Values estimated by a neural network for real and hypothetical materials:

ML-r²SCAN with HSE06 band edges predicts that the point defect P_S in tetragonal ordered HgIn0.5Al0.5S2 (I-4) (in the growth environment that most promotes this defect) (remark: further charges may be stable) has a defect formation energy with EF halfway between the VBM and CBM of 1.00 eV.

ML-r²SCAN+rVV10 with HSE06 band edges predicts that monolayer PdS2 on Ag(110) (remark: this method failed a lab check) has an n-SBH of 0.44 eV.

ML-r²SCAN predicts that monoclinic Sc2CrO6 (C2/c) has an enthalpy of formation of -2.90 eV/atom.

ML-r²SCANh predicts that tetragonal ordered Ga2Si0.5Ge0.5Te (I-42d) has an electronic contribution to the dielectric constant of 11.7.

ML-r²SCAN+rVV10 gives MgIn3GeAsSe5 (R3m) (remark: without LO-TO splitting) a highest Γ-point phonon frequency of 283 cm^-1.

ML-r²SCAN gives tetragonal Nb3Ga (P4/mmm) an enthalpy of formation of -0.20 eV/atom.

ML-r²SCAN gives the (010) surface of CaTcO3 (Pnma) a surface energy per unit area of 1.53 J/m2.

ML-r²SCAN+rVV10 predicts that the (111) facet of orthorhombic Ba6BiSe4 (Cmcm) has an E_vac − EF of 2.19 eV.